A (0 1 0) slab of SiHSF (Pm) was studied in ML-r2SCAN+rVV10, where its surface energy equals 0.12 J/m2.
Within ML-r2SCAN+rVV10, phosphorene monolayer contacted by Mo(111) is found to have a unrelaxed work of separation of 5.60 J/m².
Within ML-r2SCAN meta-GGA, Ca₂Y₂Al₄O₁₁ (Cm) is found to have a mean electron effective mass of 0.66 m_e.
Within ML-r2SCAN meta-GGA, Ca4ReN4 (P-1) is found to have a formation energy of -0.99 eV/atom.
Within ML-r2SCAN+rVV10, a (1 0 9) slab of Y₄SiS₃ (I4/mmm) is found to have a work function of 2.77 eV.
P42/nmc ZrO2(001) on Fm-3m GeTe(111) was studied in ML-r2SCAN+rVV10 with HSE06 band edges, where its valence offset (film less substrate) equals -4.67 eV.
Within ML-r2SCAN meta-GGA, Ca₃Ag₂Pt₄ (C2/m) is found to have a formation energy of -0.69 eV/atom.
Within ML-r2SCAN with HSE06 band edges, Mg on Sc's site in Sc2GeO5 (Cmcm) (in the growth that favours it most) (remark: further charges may be stable) is found to have a formation energy with Fermi level in mid gap of -0.01 eV.
Within ML-r2SCAN with HSE06's shift, amorphous Sb60In27Al13 oxide (remark: a learned potential made the glass; this method failed a lab check) is found to have a predicted Tauc gap of 2.69 eV.
Within ML-HSE06 hybrid DFT, BaBeAl₂Ge₂N₆ (P2₁) is found to have a predicted band gap of 4.49 eV.
Within ML-r2SCAN+rVV10, a (2 0 1) slab of HfW₇ (P4/mmm) is found to have a work function of 4.28 eV.
ErSi in contact with BAs(001) was studied in ML-r2SCAN meta-GGA, where its interface energy equals 0.21 J/m².